Estimates, from a fitted model

Columns: ML-estimated band gap [eV]; ML-estimated Debye temperature [kelvin]
In0.96Li0.04TeO3F is 4.17, 250
Na2ZnGe0.8Si0.2Se4 is 2.41, 210
P212121 RbSmGe0.75Si0.25Se4 is 2.23, 180
CuAl0.74Ga0.26Te2 is 1.71, 230
YbP2BiO8 is 3.50, 390
Ce5Se2SF9 is 2.95, 320
Cs₂ZnF₄ is 7.54, 200
Nd₀.₄Pr₀.₆SBr is 2.69, 220
Cd₀.₄₅Hg₀.₅₅Se is 0.70, 160
SnP2 is 0.88, 310
In0.9Ga0.1As0.83P0.17 is 0.66, 250
WS₀.₈₇O₁.₁₃ is 1.81, 320
Mg₀.₀₁Zn₀.₉₉Te is 2.30, 220
V₀.₀₅Sb₂.₉₅S₃O₂ (I4/mmm, tetragonal) is 1.72, 220
CuAsTeO is 0.77, 210
Sc(CuS)3 is 1.14, 320
I41/a LiLu0.99Ho0.01F4 is 10.92, 360
Na₂Mg(SnS₃)₂ is 2.70, 230
TeSe₂ is 1.19, 160
La4InBS9 is 2.56, 270
Zn₃Sb₁.₂P₀.₈ is 0.48, 240
CoIn₆Te₁₀ is 0.84, 170
Ge₂PbS₄ is 2.03, 210
Cu₁.₈Pb₀.₂PHO₅ is 2.99, 400
Pbcn Sr3Gd2(PS4)4 is 3.27, 260
SrAsSe₃ is 1.73, 200
Sr₃F₃BiO₃ (C2/m, monoclinic) is 3.63, 310
Rb3PrBr6 is 4.99, 130
Ga₁.₆₈Sb₀.₃₂Se₀.₃ is 0.75, 240
Ta0.95Nb0.05NO is 2.25, 490
Ba₃HoInS₆ is 2.87, 240
NaVTiO₅ is 2.56, 510